# Values estimated by a neural network for real and hypothetical materials (not simulated directly)

Task: estimate the ML-r2SCAN with HSE06 band edges result for Mg on Al's site in La2GaAlO6 in P21/c (in the growth that favours it most) (remark: further charges may be stable).
Answer: formation energy with Fermi level in mid gap -0.85 eV

Q: What does ML-r2SCAN meta-GGA give for Ba6Y3Nb7O28 in C2221 (remark: without LO-TO splitting)?
A: The highest zone-center phonon frequency is 857 cm⁻¹.

Q: What does an ML model of a dielectric-dependent hybrid+SOC give for the junction between Pb0.5Sr0.5HfO3 and NaSbO3 grown on SrTiO3(001) (remark: this method failed a lab check)?
A: The electron barrier from the first layer into the second is -2.30 eV.

Task: estimate the ML-r2SCAN meta-GGA result for the (110) surface of CaSbO2I in Cmcm (from the bulk band edges).
Answer: ionization potential 5.52 eV

Task: estimate the ML-r2SCAN meta-GGA result for Al2Zn4Sn2BiTe6 in No. 160.
Answer: bulk modulus 41.9 GPa

Task: estimate the ML-r2SCAN meta-GGA result for amorphous N26Pb14Se44S16 (remark: a learned potential made the glass).
Answer: static dielectric constant 15.2

Task: estimate the ML-r2SCAN with HSE06 band edges result for a missing lanthanum atom in LaAl3N4 in No. 8 (remark: further charges may be stable).
Answer: transition level above valence band (0/-1) 1.72 eV

Q: What does ML-r2SCAN meta-GGA give for a neutral missing strontium atom in SrTi(PO4)2 in No. 15 (under strontium-rich conditions)?
A: The formation energy is 12.15 eV.

Task: estimate the ML-HSE06+SOC result for the junction between In0.1875Al0.5625Ga0.25P and In0.125Ga0.875As0.75Sb0.25 grown on Ge0.875Sn0.125(001) (remark: this method failed a lab check).
Answer: electron barrier from the first layer into the second -0.11 eV

Q: What does ML-r2SCAN meta-GGA give for Mg2GeS2 in Imm2?
A: The bulk modulus is 57 GPa.

Task: estimate the ML-r2SCAN+rVV10 result for cubic GaAs(110) covered by rhombohedral LaSb5O12(10-14), lattice match 2 (remark: this method failed a lab check).
Answer: work of separation 0.95 J/m²

Q: What does ML-r2SCAN meta-GGA give for the (001) surface of Li2MgHfO4 in I-4m2?
A: The ionization potential is 5.00 eV.